* AlGe2P (Pmm2), Ga on Ge's site, in the growth that favours it most: ML-r²SCAN+rVV10 with HSE06 band edges (remark: further charges may be stable) defect formation enthalpy with the Fermi energy at midgap 0.0 eV
* ML arsenene/Pt3Sn(111): ML-r²SCAN+rVV10 unrelaxed work of separation W_sep 1.5 J m-2
* TiPt8/6H-SiC(0001) stack: ML-r²SCAN with HSE06 band edges (remark: this method failed a lab check) barrier height Φ_Bn 1.7 eV
* tetragonal W3CuNi4B2 (P4/mbm, no. 127): ML-r2SCAN bulk modulus K 284 GPa
* In0.35Sn0.29Si0.28Zn0.08O1.75 glass: ML-r²SCAN+rVV10 (remark: a learned potential made the glass) tensile modulus 98 GPa
* orthorhombic SiO(SO4) (Pnma, no. 62): ML-r2SCAN valence-band hole effective mass 2.6 m_e
* a-Zr0.7Nb0.3O1.31N0.56/Ge interface: ML-r²SCAN with hybrid band edges (remark: a learned potential made the glass; this method failed a lab check) conduction band discontinuity (insulator minus the semiconductor) 1.0 eV
* hexagonal Ba3BiN (P6_3/mmc, no. 194): ML-r²SCAN+rVV10 (remark: without LO-TO splitting) maximum zone-center phonon frequency (no LO-TO splitting) 448 cm⁻¹
* Ga dissolved in Au at 450 K: ML-r2SCAN segregation free energy at grain boundaries (ΔF_seg) -0.3 eV
* rhombohedral Ba7Ti(BO3)6 (R-3, no. 148), O self-interstitial (O_i): ML-r²SCAN with HSE06 band edges (remark: further charges may be stable) trap level E_t − E_v (+/0) 0.7 eV
* BaGeAsN (I212121), (101) surface: ML-r2SCAN surface energy per unit area 0.6 J m-2
* In0.125Al0.8125Ga0.0625As0.0625P0.9375/Ge, (001) orientation, at the in-plane lattice constant of GaAs: ML-HSE06+SOC (remark: this method failed a lab check) CBO (second layer relative to the first layer) 0.2 eV